Within ML-HSE06 + spin-orbit coupling, the MgSe/InAs0.4375P0.5625 heterojunction on a (110) GaAs substrate (remark: this method failed a lab check) is found to have a valence-band edge of MgSe above that of InAs0.4375P0.5625 of -1.77 eV. Dy2O3 (dysprosium(III) oxide) (C2/m) was studied in ML-r2SCAN, where its high-frequency dielectric constant equals 4.14. amorphous germanium-arsenic-sulfur (8 at.% Ge, 44 at.% As and 48 at.% S) was studied in ML-r²SCAN+rVV10 (remark: a learned potential made the glass), where its dens. equals 3.38 g/cm3. Within ML-r²SCAN+rVV10, the TaB2 (10-11) [P6/mmm]/ScGe2 (010) [Cmcm] interface (remark: this method failed a lab check) is found to have a work of interfacial separation of 2.57 J m⁻². a-Sc-Si-Y-Ti-O (cation ratio Sc:Si:Y:Ti = 31:29:21:19) was studied in ML-r2SCAN (remark: a learned potential made the glass), where its formation energy E_f equals -3.36 eV/atom. Within ML-G0W0 with spin-orbit coupling, K2O (R-3m) is found to have a predicted bandgap of 3.80 eV. Within ML-r2SCAN, In4LaRh (Pmma) is found to have a bulk modulus K of 76 GPa. Within ML-r2SCAN, Br8Ca7H8Sr (P6_3) is found to have a bulk modulus K of 36.4 GPa. a-Zr-Ti-Nb-O (cation ratio Zr:Ti:Nb = 51:41:8) was studied in ML-r2SCAN (remark: a learned potential made the glass), where its low-frequency dielectric constant equals 26.1. Within ML-HSE06, La36Mo5O66(SO6) (P-1) is found to have a predicted bandgap of 3.84 eV. YLa3O6 (P21/c) was studied in ML-r2SCAN, where its shear modulus equals 52 GPa. Within ML-r²SCAN+rVV10 with HSE06 band edges, SiC (110) [F-43m]/La2TiO5 (100) [Pnma] is found to have a valence-band edge of SiC above that of La2TiO5 of 2.25 eV.